Estimated by a model fitted to DFT

Within ML-predicted r2SCAN+rVV10, a Ni₃B(011)/tetragonal ZrO₂(001) junction (remark: this method failed a lab check: work of separation) is found to have a separation work of 1.7 J/m2.
Within ML-predicted r2SCAN+rVV10, a HfC(100)/BaMoO₃(100) junction is found to have a separation work of 1.9 J/m2.